formula  space group  functional  static relative permittivity
trigonal YZrSbO₆  P312, trigonal  ML-PBE0  16.0